Estimates, from a fitted model

Each compound, then its ML-estimated lattice constant a [Angstrom]
Cu₀.₄₅Ag₀.₅In₀.₉₇La₀.₀₃Te₂ (I4̄2d, No. 122) = 6.4
RbSnClO₂ (Pm3̄m, No. 221) = 4.16
Fd-3m ZnGa0.5Al1.5O4 = 7.8
Be₁₂Rh intermetallic (I4/mmm, No. 139) = 7.7
R-3m B13P0.4N1.6 = 6.4
sodium manganese gallium fluoride (NaMnGaF₆) (P321, No. 150) = 7.3
Ni₂Mo₇ intermetallic (P3̄1m, No. 162) = 5.29
zirconium antimonide (ZrSb) (P6₃/mmc, No. 194) = 4.09